We used a machine-learned model to estimate what the named method would give for every value below; these are not calculations or measurements. Some random noise has been added.

Question: For the Se_Si substitutional defect in the interfacial region of Ga/Si(001) (remark: an idealized interface), what is the best-site segregation energy (interface minus semiconductor interior) in surrogate DFT (r2SCAN)? Answer: about -2.1 eV.
We report the surrogate hybrid DFT (HSE06) binding energy E_b (positive = bound) for neutral pair from neutral constituents for As at the O position paired with Ni at the Ti position in anatase O2Ti as 1.95 eV.
For Ca$_{Ge}$–Al$_{i}$ in α-germanium, surrogate hybrid DFT (HSE06) gives the binding energy E$_{b}$ (energy cost of separating the pair) for neutral pair from neutral constituents as 2.3 eV.
Our surrogate DFT (r2SCAN) estimate of the interfacial dopant segregation energy for one sodium atom in an interstitial position at the boundary between Si(110) and a film of Sb (remark: an idealized interface) is -2.9 eV.
Applied to a pair made of Al in an interstitial position and Nb in an interstitial position (Al_i–Nb_i) in tetragonal SrTiO3 (#140), surrogate hybrid DFT (HSE06) gives the binding energy (positive if they attract) (between neutral defects) as 0.79 eV.
